Estimates, from a fitted model

Na2Cd4Ge2Se7S2 possesses an ML-estimated band gap of 2.44 eV.